Machine-learning estimates, not calculations

ML-predicted r2SCAN+rVV10 run on P63/mmc Dy(0001) on P21/m MoTe2(001) finished: work of separation = 1.94 J m-2
ML-predicted r2SCAN+rVV10 run on orthorhombic PdSi(111)/rhombohedral Bi(011̄2) interface finished: work of separation = 1.31 J m-2
ML-predicted r2SCAN+rVV10 run on orthorhombic AlGaN₂(010) [wurtzite (10-10)]/hexagonal K₃Bi(0001) interface finished: work of separation = 1.1 J m-2
ML-predicted r2SCAN+rVV10 run on WO₃(010) (monoclinic tungsten trioxide type)–Ag(001) interface (remark: this method failed a lab check: a work of adhesion's change between two substrates) finished: work of separation = 0.65 J m-2
ML-predicted r2SCAN+rVV10 run on hexagonal Pt₂Ge(112̄1)/tetragonal SnO₂(101) interface (remark: this method failed a lab check: work of separation) finished: work of separation = 1.75 J m-2
ML-predicted r2SCAN+rVV10 run on orthorhombic TiSi(110)/tetragonal Na₂HgO₂(001) interface (remark: this method failed a lab check: work of separation) finished: work of separation = 0.98 J m-2
ML-predicted r2SCAN+rVV10 run on cubic YMg(100)/tetragonal TiH₂(101) interface finished: work of separation = 2 J m-2
ML-predicted r2SCAN+rVV10 run on R-3c LaCuO3(10-14) on Fd-3m YIr2(110) finished: work of separation = 4.08 J m-2
ML-predicted r2SCAN+rVV10 run on orthorhombic ZrSi₂(010)/cubic TmAu(111) interface finished: work of separation = 2.89 J m-2
ML-predicted r2SCAN+rVV10 run on tetragonal TaRu(110)/cubic PrHg(110) interface finished: work of separation = 2.78 J m-2
ML-predicted r2SCAN+rVV10 run on tetragonal MoSi₂(001)/cubic YMg(110) interface finished: work of separation = 3.28 J m-2
ML-predicted r2SCAN+rVV10 run on P63/mmc NiAs(10-11) on P6/mmm VB2(10-11) finished: work of separation = 2.68 J m-2
ML-predicted r2SCAN+rVV10 run on orthorhombic PtGe₂(101)/cubic NbN(100) interface finished: work of separation = 1.93 J m-2
ML-predicted r2SCAN+rVV10 run on P6/mmm BaAg5(10-10) on I4/mmm In(101) finished: work of separation = 1.42 J m-2
ML-predicted r2SCAN+rVV10 run on cubic Ni(111)/orthorhombic ThSe₂(100) interface (remark: this method failed a lab check: work of separation) finished: work of separation = 1.61 J m-2
ML-predicted r2SCAN+rVV10 run on cubic YB₆(111)/cubic PbS(100) interface (remark: this method failed a lab check: work of separation) finished: work of separation = 0.75 J m-2
ML-predicted r2SCAN+rVV10 run on Im-3m V(110) on P-6m2 MoC(10-10) finished: work of separation = 7.03 J m-2
ML-predicted r2SCAN+rVV10 run on ScB₂(101̄1) (aluminium diboride type)–Sr(001) interface (remark: this method has passed no lab check, and failed one on pairs that react) finished: work of separation = 1.62 J m-2
ML-predicted r2SCAN+rVV10 run on cubic AuZn(111)/cubic YRh₂(111) interface finished: work of separation = 3.2 J m-2
ML-predicted r2SCAN+rVV10 run on Fm-3m HgPo(100) on F-43m YNiSb(110) (remark: this method failed a lab check: work of separation) finished: work of separation = 1.7 J m-2
ML-predicted r2SCAN+rVV10 run on tetragonal MnPt(001)/tetragonal In(001) interface finished: work of separation = 2.56 J m-2
ML-predicted r2SCAN+rVV10 run on cubic RuSi(100)/SnSe(010) [Cmcm] interface finished: work of separation = 1.37 J m-2
ML-predicted r2SCAN+rVV10 run on trigonal HfS₂(0001)/trigonal Ge₂As₂Te₅(0001) interface finished: work of separation = 0.28 J m-2
ML-predicted r2SCAN+rVV10 run on tetragonal FePt(101)/orthorhombic BaPd(010) interface finished: work of separation = 1.64 J m-2
ML-predicted r2SCAN+rVV10 run on trigonal Te(101̄0)/tetragonal Ba₂SnO₄(001) interface finished: work of separation = 0.36 J m-2
ML-predicted r2SCAN+rVV10 run on Pnma PbBr2(001) on F-43m InP(111)B finished: work of separation = 0.37 J m-2
ML-predicted r2SCAN+rVV10 run on cubic PtAl(111)/cubic Rh₂P(111) interface finished: work of separation = 3.41 J m-2
ML-predicted r2SCAN+rVV10 run on hexagonal TaSi₂(0001)/SiO₂(101) [P4₁2₁2] interface (remark: this method failed a lab check: work of separation) finished: work of separation = 2.48 J m-2
ML-predicted r2SCAN+rVV10 run on I-42m Cu2CdGeTe4(110) on F-43m InP(110) finished: work of separation = 0.87 J m-2
ML-predicted r2SCAN+rVV10 run on Fm-3m Au(111) on R-3 CaSnF6(11-20) (remark: this method failed a lab check: work of separation) finished: work of separation = 0.38 J m-2
ML-predicted r2SCAN+rVV10 run on Pm-3n W(110) on P3221 SiO2(01-11) (remark: this method failed a lab check: work of separation) finished: work of separation = 2.43 J m-2
ML-predicted r2SCAN+rVV10 run on cubic ScSb(100)/hexagonal C(0001) interface finished: work of separation = 0.34 J m-2